ML estimates for known or invented materials (not simulated directly)

Crystal	Space group	Method	Result
Li24TaC3Se9S14	R-3m	ML-r2SCAN	resistivity–mean free path product (ρλ) 155 ×10⁻¹⁶ Ω m²
TiNi3Al2	P-3m1	ML-r2SCAN	ħω_p,min 3.09 eV